Surrogate-model predictions for possibly hypothetical materials (not calculations)

compound & symmetry & case & theory & remark & result \\
\hline
RhSiSb & P21/c & - & ML-r²SCAN & - & imaginary part of the interband dielectric function at 0.75 eV 22.0 \\
YLa2Cs3O6 & #12 & - & ML-r²SCAN & - & universal elastic anisotropy (AU) 0.82 \\
Sc4Sr3O9 & #146 & - & ML-r2SCAN shifted to the HSE06 gap & - & long-wavelength birefringence 0.038 \\
Zr6SrTa2 & #12 & - & ML-r²SCAN & - & optical absorption per unit volume of a small spherical particle in water between 400 and 700 nm 15.8 μm²/μm³ \\
Ta5Ti9GaC8 & P-4n2 & - & ML-r²SCAN & - & ρλ figure of merit along the worst transport axis 40.5 ×10⁻¹⁶ Ω m² \\
SnPt3Mg2 & #164 & - & ML-r²SCAN & - & imaginary part of the interband dielectric function at 0.75 eV 36.6 \\
PuP2IO8 & C2/m & at 300 K & ML-r²SCAN & - & lattice thermal conductivity along the c axis 2.80 W/mK \\
ZnGe2O5 & #51 & - & ML-r²SCAN & - & volumetric mass density 5.10 g/cm³ \\
Ra3ZnSb2O9 & P63/mmc & - & ML-r²SCAN & - & vibrational free energy at 298 K 13 meV/atom \\
Zn3Mn3Mg2Se8 & #1 & - & ML-r2SCAN+rVV10 & - & Poisson's coefficient ν 0.347 \\
Rh2Cs3Br9 & #194 & - & ML-r2SCAN+rVV10 & - & isochoric specific heat capacity (298 K) 0.257 J g⁻¹ K⁻¹ \\
CoCr10HfB8As & #62 & - & ML-r²SCAN & - & energy by which FM order is favored over the best competing order -24 meV per magnetic atom \\
ScNiCa & #129 & - & ML-r²SCAN & - & optical absorption per unit volume of a small spherical particle in water between 700 and 1350 nm 6.99 μm²/μm³ \\
Ga2Nb2SeS3 & #5 & substitutional Cl on the Se site (Cl_Se), growth conditions most conducive to defect formation & ML-r2SCAN with HSE06 band edges & further charges may be stable & formation energy (charge +1, Fermi level at VBM) 0.41 eV \\
Ba2MgZn4In3 & P-4m2 & - & ML-r²SCAN & - & quasi-static Q_LSPR (−ε1/ε2) at 633 nm 0.19 \\
Y2CaAsS4 & #10 & - & ML-r²SCAN & - & 450 nm reflectance 23.1 % \\